Learned estimates of DFT results for materials that may not exist:

| compound | space group | method | formation energy [eV/atom] |
|---|---|---|---|
| ZrN6 | Fm-3m | ML-r²SCAN | -0.16 |
| As2P6Sr5 | C2/m | ML-HSE06+D3 | -1.04 |